{"compound": "monoclinic RhPt₂₄Co₆Ga₄V₆", "space_group": "C2", "method": "ML-r2SCAN", "elastic constant (C13) [GPa]": 160}